Rough figures, taken from calculations and perturbed at random

approximate HSE06 predicts that the O_C-O_C complex in diamond has a defect-pair binding energy for O_C(-1) + O_C(0) → O_C–O_C(-1) of 4.64 eV.
approximate HSE06 predicts that Y at a site normally held by Al and a single C atom replacing O side by side in α-Al2O3 (R-3c) has a binding energy (positive if they attract) (C_O(0) + Y_Al(0) → C_O–Y_Al(0)) of 0.08 eV.